Crystal & Symmetry & Functional & m$_h$* [m0] \\
\hline
gadolinium nickel oxide (Gd$_2$Ni$_2$O$_5$) & Pna2$_1$, orthorhombic & ML-r2SCAN+U & 5.7 \\